Estimates for ideal, clean interfaces

the CuZn(110)/scheelite-type HfGeO<sub>4</sub>(112) interface was studied in ML-predicted r2SCAN+rVV10 (remark: this method failed a lab check: a work of adhesion's change between two substrates), where its work of separation (WoS) equals 1.54 J m⁻².

a Ta<sub>3</sub>S<sub>2</sub>(010)/CaMg<sub>2</sub>Bi<sub>2</sub>(10-11) junction was studied in ML-predicted r2SCAN+rVV10 (remark: this method failed a lab check: work of separation), where its work of interfacial separation equals 0.53 J m⁻².

a Ca<sub>3</sub>PN(110)/MgWO<sub>4</sub>(010) junction was studied in ML-predicted r2SCAN+rVV10, where its work of interfacial separation equals 0.74 J m⁻².

a Sb(0001)/Ti<sub>3</sub>B<sub>4</sub>(001) junction was studied in ML-predicted r2SCAN+rVV10, where its work of interfacial separation equals 1.57 J m⁻².

Within ML-predicted r2SCAN+rVV10, a Ni<sub>3</sub>Si(100)/Ag<sub>2</sub>O(110) junction (remark: this method failed a lab check: work of separation) is found to have a work of interfacial separation of 2.97 J m⁻².

Within ML-predicted r2SCAN+rVV10, a WSi<sub>2</sub>(101)/Ta<sub>3</sub>B<sub>2</sub>(111) junction is found to have a work of interfacial separation of 4.31 J m⁻².

C2/m CuAl(001) on I41/amd ThCl4(001) was studied in ML-predicted r2SCAN+rVV10 (remark: this method failed a lab check: work of separation), where its work of interfacial separation equals 0.63 J m⁻².

Within ML-predicted r2SCAN+rVV10, a Mo<sub>2</sub>C(111)/TaP(101) junction is found to have a work of interfacial separation of 3.82 J m⁻².

P-31m Ta2N(10-10) on I4/mmm TiAl3(112) was studied in ML-predicted r2SCAN+rVV10, where its work of interfacial separation equals 3.78 J m⁻².

a Rh<sub>2</sub>O<sub>3</sub>(010)/Gd<sub>2</sub>Sn<sub>2</sub>O<sub>7</sub>(110) junction was studied in ML-predicted r2SCAN+rVV10, where its work of interfacial separation equals 1.3 J m⁻².

Within ML-predicted r2SCAN+rVV10, a Mo<sub>3</sub>Si(110)/ZnSe(110) junction (remark: this method failed a lab check: work of separation) is found to have a work of interfacial separation of 2.21 J m⁻².

Within ML-predicted r2SCAN+rVV10, a TaTe<sub>4</sub>(110)/HfSe<sub>3</sub>(001) junction (remark: this method failed a lab check: work of separation) is found to have a work of interfacial separation of 0.25 J m⁻².

an YZn(110)/ScAuSn(110) junction was studied in ML-predicted r2SCAN+rVV10 (remark: this method failed a lab check: work of separation), where its work of interfacial separation equals 2.53 J m⁻².

Within ML-predicted r2SCAN+rVV10, Fm-3m Au(110) on Pnma TiSi(001) is found to have a work of interfacial separation of 2.83 J m⁻².

I41/amd YSi2(001) on Fm-3m Co2MnSi(211) was studied in ML-predicted r2SCAN+rVV10, where its work of interfacial separation equals 3.47 J m⁻².

Within ML-predicted r2SCAN+rVV10, a PdTe<sub>2</sub>(0001)/BaWO<sub>4</sub>(101) junction (remark: this method failed a lab check: work of separation) is found to have a work of interfacial separation of 0.3 J m⁻².

Within ML-predicted r2SCAN+rVV10, a rhombohedral GeTe(11-20)/tetragonal HfO<sub>2</sub>(100) junction is found to have a work of interfacial separation of 0.68 J m⁻².

a LiZn(111)/Hf<sub>3</sub>Al<sub>3</sub>C<sub>5</sub>(0001) junction was studied in ML-predicted r2SCAN+rVV10, where its work of interfacial separation equals 1.83 J m⁻².

Within ML-predicted r2SCAN+rVV10, a Cu<sub>2</sub>O(110)/tetragonal GeO<sub>2</sub>(110) junction is found to have a work of interfacial separation of 1.03 J m⁻².

a V(100)/NdCd(110) junction was studied in ML-predicted r2SCAN+rVV10, where its work of interfacial separation equals 2.81 J m⁻².

Within ML-predicted r2SCAN+rVV10, a Ba<sub>3</sub>SnO(110)/Cu<sub>2</sub>GeSe<sub>3</sub>(010) junction (remark: this method failed a lab check: work of separation) is found to have a work of interfacial separation of 1.6 J m⁻².

a TaB<sub>2</sub>(10-12)/cubic NbN(100) junction was studied in ML-predicted r2SCAN+rVV10, where its work of interfacial separation equals 3.99 J m⁻².

Within ML-predicted r2SCAN+rVV10, a Sm(0001)/InTe(111) junction is found to have a work of interfacial separation of 2.13 J m⁻².

Within ML-predicted r2SCAN+rVV10, a Ta<sub>5</sub>B<sub>6</sub>(010)/TaP(001) junction is found to have a work of interfacial separation of 5.53 J m⁻².